Estimated by a model fitted to DFT

Formula & System & Functional & Energy lowering upon pairing, Cd_Hf(0) + Si_Hf(0) → Cd_Hf–Si_Hf(0) [eV] \\
\hline
monoclinic HfO2 & Cd_Hf-Si_Hf pair & ML-estimated HSE06 & 1.04 \\